Estimates for ideal, clean interfaces

Ni2B(101) [I4/mcm] covered by Pt(110) [Fm-3m] was studied in ML-estimated r2SCAN+rVV10, where its ideal work of separation equals 4.7 J/m2.
Within ML-estimated r2SCAN+rVV10, SrCuAs(10-10) [P63/mmc] covered by CuInTe2(110) [I-42d] is found to have an ideal work of separation of 0.8 J/m2.